Estimates for ideal, clean interfaces

* P4/mcc NbTe4(111) on I41/amd Sn(110): ML-predicted r2SCAN+rVV10 work of separation 0.7 J/m²
* film of NaScO2(10-14) on MgSb2O6(001): ML-predicted r2SCAN+rVV10 work of separation 1.7 J/m²
* Pnna GeAsSe(001) on Pna21 MgSiN2(010): ML-predicted r2SCAN+rVV10 work of separation 0.5 J/m²
* film of BeO(0001)A on MgF2(101): ML-predicted r2SCAN+rVV10 work of separation 1.3 J/m²
* film of Nb3Se4(10-10) on ZrN(100): ML-predicted r2SCAN+rVV10 work of separation 1.6 J/m²
* Ta(110)–X2 oxyorthosilicate-type Y2SiO5(001) interface: ML-predicted r2SCAN+rVV10 (remark: this method failed a lab check: a work of adhesion's change between two substrates) work of separation 1.4 J/m²
* film of TbVO4(110) on Y6WO12(01-12): ML-predicted r2SCAN+rVV10 work of separation 1.8 J/m²
* film of LaBi(100) on TiAl(001): ML-predicted r2SCAN+rVV10 work of separation 2.2 J/m²
* film of Cu3Sn(001) on TiRu(110): ML-predicted r2SCAN+rVV10 work of separation 3.2 J/m²
* film of Ni2Ge(100) on V2C(110): ML-predicted r2SCAN+rVV10 work of separation 4.6 J/m²
* film of NiAl(110) on NdRhO3(001): ML-predicted r2SCAN+rVV10 (remark: this method failed a lab check: work of separation) work of separation 2.8 J/m²
* film of TiGa3(001) on V3B4(001): ML-predicted r2SCAN+rVV10 work of separation 4.4 J/m²